P63/m silicon nitride (0001)/Cmce Ba5Sb4(100) heterointerface
functional: ML-r²SCAN+rVV10 with HSE06 band edges
valence offset (film less substrate): -1.7 eV

As1 Ge1 In1 S1 (space group P63mc)
functional: ML-DFT-HSE06
predicted band gap: 1.1 eV

lanthanum platinum nitride LaPt12N6 (space group Cmc21)
functional: ML-DFT-r2SCAN
formation energy: -0.1 eV/atom

tungsten trioxide (010) with an aluminum(111) overlayer
functional: ML-r²SCAN+rVV10 with HSE06 band edges
electron barrier: -0.1 eV

Li2Pd3O4 (space group P-3m1)
functional: ML-r²SCANh
remark: without LO-TO splitting
highest zone-center phonon: 609 cm-1

I41/amd hafnium silicate (100) contacted by Cmcm LaRh(010)
functional: ML-r²SCAN+rVV10 with HSE06 band edges
remark: this method failed a lab check
electron barrier: 2.0 eV

intermetallic CsKCa2Bi2(101) surface (space group P4mm), from the bulk band edges
functional: ML-DFT-r2SCAN
ionization potential: 2.9 eV

ZnHf2TaN5 (space group P-1)
functional: ML-DFT-r2SCAN
predicted band gap: 1.5 eV

beryllium zirconium oxide BeZr2O5 (space group Cmcm), (010) face
functional: ML-DFT-r2SCAN
surface energy: 1.0 J/m2

Pt1 Si3 Ta2 (space group Cmcm)
functional: ML-DFT-r2SCAN
bulk modulus: 210 GPa

Rh(111) on LaScO3(100) (orthorhombic perovskite structure)
functional: ML-r²SCAN+rVV10
remark: this method failed a lab check
work of separation: 1.6 J/m²

lanthanum scandate/La0.5Bi0.5ScO3 on a (001) PbSnO3 substrate
functional: an ML model of a dielectric-dependent hybrid + spin-orbit coupling
remark: this method failed a lab check
electron barrier from the first layer into the second: -1.6 eV

SnCO4 (space group F-43m), (110) surface, from the bulk band edges
functional: ML-DFT-HSE06
ionization potential: 9.9 eV

rubidium potassium aluminum silicide RbKAl2Si2 (space group P4mm)
functional: ML-DFT-r2SCAN
predicted band gap: 0.0 eV

zirconia with a crystalline Ru3Tc overlayer
functional: ML-DFT-r2SCAN
remark: a learned potential made the glass
unrelaxed work of separation: 1.9 J/m²

Cd3Se2Cl2 (space group I213)
functional: ML-r²SCAN+rVV10
remark: without LO-TO splitting
highest zone-center phonon: 218 cm-1

yttrium dihydride on an AlGaN2(0001) substrate
functional: ML-r²SCAN with HSE06 band edges
remark: this method failed a lab check
electron barrier: 0.8 eV

In0.375Al0.1875Ga0.4375As/gallium arsenide on a (001) In0.875Al0.125P substrate
functional: ML-HSE06 + spin-orbit coupling
remark: this method failed a lab check
electron barrier from the first layer into the second: 0.0 eV

F-43m copper(I) chloride (100)/Im-3m tantalum(110) interface
functional: ML-r²SCAN+rVV10
remark: this method failed a lab check
work of separation: 2.7 J/m²

Fm-3m rhodium(111)/P-3m1 titanium ditelluride (0001) interface
functional: ML-r²SCAN+rVV10
remark: this method failed a lab check
work of separation: 1.8 J/m²

indium tin selenide In2SnSe4 (space group Pnma)
functional: ML-r²SCAN+rVV10
formation energy: -0.6 eV/atom

calcium indium sulfide CaIn2S4 (space group Cccm), Fe on the Ca site (Fe_Ca), optimal growth conditions for forming the defect
functional: ML-r²SCAN with HSE06 band edges
remark: further charges may be stable
formation energy with Fermi level in mid gap: 1.3 eV

nickel titanium oxide NiTiO3 (space group R3m)
functional: ML-DFT-r2SCAN
mean linear thermal expansion at 300 K: 7 ppm/K

P4/nmm lanthanum oxychloride (001)/I41/amd BaCu2O2(001) interface
functional: ML-r²SCAN+rVV10
remark: this method failed a lab check
work of separation: 0.5 J/m²